# Surrogate-model predictions for known or invented materials

ML-r2SCAN meta-GGA run on (112)-oriented tetragonal Pt7ScSr2P3 surface (space group I-4m2, No. 119) finished: surface formation energy = 1.19 J/m²
ML-r2SCAN+rVV10 run on (010)-oriented monoclinic ordered In0.5Ga0.5PO4 surface (space group C2/m, No. 12) finished: surface formation energy = 1.02 J/m²
ML-r2SCAN meta-GGA run on Cs4K4Te (space group I4/m), (100) surface finished: surface formation energy = 0.08 J/m²
ML-r2SCAN meta-GGA run on AgTe2 (space group Pnnm), (001) surface finished: surface formation energy = 0.25 J/m²
ML-r2SCAN meta-GGA run on Ca2Pt7GaP3 (space group I-4m2), (103) surface finished: surface formation energy = 1.23 J/m²
ML-r2SCAN meta-GGA run on (211)-oriented tetragonal SnRu2U2 surface (space group P4/mbm, No. 127) finished: surface formation energy = 1.31 J/m²
ML-r2SCAN meta-GGA run on CsBa2Sr4As2H5P6 (space group I4/mmm), (001) surface finished: surface formation energy = 0.25 J/m²
ML-r2SCAN+rVV10 run on (111)-oriented orthorhombic AlNa2RbO3 surface (space group Pnma, No. 62) finished: surface formation energy = 0.85 J/m²
ML-r2SCAN+rVV10 run on (001)-oriented orthorhombic Cs3TeSe2I surface (space group Amm2, No. 38) finished: surface formation energy = 0.22 J/m²
ML-r2SCAN+U run on (01-12)-oriented trigonal Cu5TlO3 surface (space group P-3m1, No. 164) finished: surface formation energy = 0.47 J/m²
ML-r2SCAN+rVV10 run on (021)-oriented orthorhombic Ga2Mg2Sr2Se7 surface (space group Pmm2, No. 25) finished: surface formation energy = 0.61 J/m²
ML-DFT (PBEsol) run on (110)-oriented antifluorite Rh2As surface finished: surface formation energy = 1.80 J/m²
ML-r2SCAN meta-GGA run on (20-21)-oriented hexagonal AlNbTiN surface (space group P63mc, No. 186) finished: surface formation energy = 2.05 J/m²
ML-r2SCAN meta-GGA run on (10-12)-oriented hexagonal Zn4Hg3Se7 surface (space group P63, No. 173) finished: surface formation energy = 0.32 J/m²
ML-r2SCAN meta-GGA run on (111)-oriented triclinic Hg3Cu8SrS12 surface (space group P1, No. 1) finished: surface formation energy = 0.40 J/m²
ML-r2SCAN meta-GGA run on (001)-oriented tetragonal Ga4AgPd3Y2 surface (space group P-4m2, No. 115) finished: surface formation energy = 1.33 J/m²